Surrogate-model predictions

1. Pm-3n Mo3Si(100) on R-3c IrF3(10-14): ML-estimated r²SCAN+rVV10 (remark: this method failed a lab check: work of separation) W_sep 4.19 J m⁻²
2. Y3Ge4 (001) (Cmcm) grown on Bi2GeTe4 (0001) (R-3m): ML-estimated r²SCAN+rVV10 (remark: this method failed a lab check: work of separation) W_sep 0.95 J m⁻²
3. Pd (100) (Fm-3m) grown on SnO2 (101) (P42/mnm): ML-estimated r²SCAN+rVV10 (remark: this method failed a lab check: work of separation) W_sep 1.95 J m⁻²
4. Fm-3m Pb(100) on Cmcm HfSi2(001): ML-estimated r²SCAN+rVV10 W_sep 1.34 J m⁻²
5. P3121 AlPO4(0001) on Pnna BiTaO4(010): ML-estimated r²SCAN+rVV10 W_sep 0.34 J m⁻²
6. ScB12 (110) (Fm-3m) grown on ScB2 (11-20) (P6/mmm): ML-estimated r²SCAN+rVV10 W_sep 4.5 J m⁻²
7. VN (110) covered by Co (0001): ML-estimated r²SCAN+rVV10 (remark: this method has passed no lab check, and failed one on pairs that react) W_sep 3.73 J m⁻²
8. Ru5Si3 (110) (Pbam) grown on ScRh3 (110) (Pm-3m): ML-estimated r²SCAN+rVV10 W_sep 4.95 J m⁻²
9. LaGa2 (0001) (P6/mmm) grown on TaIr3 (100) (Pm-3m): ML-estimated r²SCAN+rVV10 W_sep 3.98 J m⁻²
10. Ni2In3 (0001) (P-3m1) grown on CdSe (0001)A (P63mc): ML-estimated r²SCAN+rVV10 (remark: this method failed a lab check: work of separation) W_sep 1.55 J m⁻²
11. P-3m1 Ta2C(0001) on P63/mmc V2AlC(0001): ML-estimated r²SCAN+rVV10 W_sep 5.78 J m⁻²
12. Fm-3m Ni(100) on Fddd RuGa2(111): ML-estimated r²SCAN+rVV10 (remark: this method failed a lab check: work of separation) W_sep 3.53 J m⁻²
13. TaO2 (100) (P42/mnm) grown on KI (110) (Fm-3m): ML-estimated r²SCAN+rVV10 (remark: this method failed a lab check: work of separation) W_sep 0.46 J m⁻²
14. Cs (110) (Im-3m) grown on Pd3Te2 (110) (Cmcm): ML-estimated r²SCAN+rVV10 W_sep 1.29 J m⁻²
15. YSb (100) (Fm-3m) grown on VN (100) (Fm-3m): ML-estimated r²SCAN+rVV10 W_sep 1.05 J m⁻²
16. Cd(0001) on Ti-ended CaTiO3(010) (orthorhombic perovskite structure): ML-estimated r²SCAN+rVV10 (remark: this method failed a lab check: a work of adhesion's change between two substrates) W_sep 0.59 J m⁻²
17. ZnTe (111)B (F-43m) grown on CdS (111)A (F-43m): ML-estimated r²SCAN+rVV10 W_sep 1.26 J m⁻²
18. Ru (10-10) (P63/mmc) grown on GdSb (100) (Fm-3m): ML-estimated r²SCAN+rVV10 W_sep 3.25 J m⁻²
19. Pnma LaInO3(110) on R-3 ZnSnF6(01-12): ML-estimated r²SCAN+rVV10 W_sep 1.52 J m⁻²
20. PtCoO2 (0001) (R-3m) grown on Pd2Ge (11-21) (P-62m): ML-estimated r²SCAN+rVV10 W_sep 4.57 J m⁻²
21. Na3OCl (100) (Pm-3m) grown on PbTe (100) (Fm-3m): ML-estimated r²SCAN+rVV10 W_sep 1.26 J m⁻²
22. Si3N4 (10-10) (P31c) grown on Sb2S3 (100) (Pnma): ML-estimated r²SCAN+rVV10 W_sep 1.34 J m⁻²
23. FeSi (110) (P213) grown on AgAlTe2 (110) (I-42d): ML-estimated r²SCAN+rVV10 W_sep 1.71 J m⁻²
24. P4/nmm PaAs2(001) on Cmcm Pd3Te2(110): ML-estimated r²SCAN+rVV10 W_sep 1.41 J m⁻²
25. AlB2 (0001) (P6/mmm) grown on AlInN2 (100) (Pmc21) [wurtzite (11-20)]: ML-estimated r²SCAN+rVV10 (remark: this method failed a lab check: work of separation) W_sep 2.49 J m⁻²
26. LaB6 (111) (Pm-3m) grown on Th (111) (Fm-3m): ML-estimated r²SCAN+rVV10 W_sep 2.27 J m⁻²
27. YAg (111) (Pm-3m) grown on BiTi8O7 (010) (Cmmm): ML-estimated r²SCAN+rVV10 W_sep 1.85 J m⁻²
28. Fe (111) (Im-3m) grown on PtTe (0001) (R-3m): ML-estimated r²SCAN+rVV10 W_sep 2.56 J m⁻²
29. F-43m GaAs(110) on P-3m1 MgI2(0001): ML-estimated r²SCAN+rVV10 W_sep 0.18 J m⁻²
30. La (0001) (P63/mmc) grown on RbPrSe2 (0001) (R-3m): ML-estimated r²SCAN+rVV10 (remark: this method failed a lab check: work of separation) W_sep 0.4 J m⁻²
31. Na (100) (Im-3m) grown on MgCu2 (100) (Fd-3m): ML-estimated r²SCAN+rVV10 W_sep 1.23 J m⁻²
32. Pm-3m MgPd(111) on Fm-3m SrCl2(111): ML-estimated r²SCAN+rVV10 (remark: this method failed a lab check: work of separation) W_sep 0.52 J m⁻²